Estimated by a model fitted to DFT

Crystal	Theory	Work of separation [J m-2]
Pm-3m LaCd(100) on I4/mcm Ta2Ni(211)	surrogate r2SCAN+rVV10	2.83